Rough figures, taken from calculations and perturbed at random

approximate hybrid DFT (HSE06) gives Cl on the O site complexed with Si on the Zr site (Cl_O–Si_Zr) in baddeleyite (O2Zr) (remark: Cl_O–Si_Zr(+5) can rearrange into a lower defect; Cl_O–Si_Zr(+5) may not be converged; the host may rearrange around Cl_O–Si_Zr(+3); the host may rearrange around Cl_O–Si_Zr(+5)) a (5+/3+) CTL above the VBM of 0.33 eV.